Pu6CuPo2 (P-62m) by ML-HSE06 → predicted bandgap energy 0.0 eV
YAlSiO₅ (R3) by ML-HSE06 → predicted bandgap energy 6.6 eV
Cs₂KGeF₇ (Cmmm) by ML-HSE06 → predicted bandgap energy 7.3 eV
Y₂In₄Ga₉Ni₁₂Mo₃Ir₃ (R3) by ML-HSE06 → predicted bandgap energy 0.0 eV
FeTi₆SbO₁₆ (P2₁) by ML-HSE06 → predicted bandgap energy 3.5 eV
LaCrAg₂W₈O₂₆ (P3̄c1) by ML-HSE06 → predicted bandgap energy 1.2 eV
Na₄(SO₄)₂·3H₂O (Fdd2) by ML-HSE06 → predicted bandgap energy 7.1 eV
Ni₉Ir₃Se₁₀O₅ (P3̄m1) by ML-HSE06 → predicted bandgap energy 0.0 eV
ReOs₆Ir (Pmm2) by ML-HSE06 → predicted bandgap energy 0.0 eV
SrCa2MgZn2P4 (P2) by ML-GW (G₀W₀@r2SCAN) → predicted bandgap energy 1.8 eV
Cs₃K₂Dy₄As₆Au₉ (R3̄m) by ML-HSE06 (remark: 4f levels left out) → predicted bandgap energy 0.1 eV
ZnCu₂I₄ (P6̄2c) by ML-DD-r2SCANH with spin-orbit coupling → predicted bandgap energy 3.4 eV
Li₃Pu₂MnCu₅Te₄S₆ (P4/mmm) by ML-HSE06+D3 → predicted bandgap energy 0.1 eV
Ga5As3P2 (C2) by ML-evGW0 → predicted bandgap energy 2.1 eV
Y₄ScC₄S (P3̄m1) by ML-HSE06 → predicted bandgap energy 0.0 eV
SrScO₂ (C2/m) by ML-HSE06 → predicted bandgap energy 0.0 eV
Mg6Zn9CuO16 (P4mm) by ML-HSE06 → predicted bandgap energy 2.7 eV
Rb₃TlPa₂Se₆ (C2/m) by ML-HSE06 → predicted bandgap energy 1.8 eV
Na₃Sc₂InTe₆ (C2/m) by ML-HSE06 → predicted bandgap energy 1.0 eV
CdTcO₄Cl (C2/m) by ML-HSE06 → predicted bandgap energy 3.7 eV
K₂Na₄Y₂Br₃Cl₉ (C2) by ML-HSE06 → predicted bandgap energy 6.1 eV
CaCdHfS₄ (Pc) by ML-HSE06 → predicted bandgap energy 2.2 eV
K₃BaB₅O₁₀ (P1̄) by ML-HSE06 → predicted bandgap energy 6.0 eV
Rb₃Sr₂Cd₂Bi₃F₂₀ (I4₁/amd) by ML-HSE06 → predicted bandgap energy 6.0 eV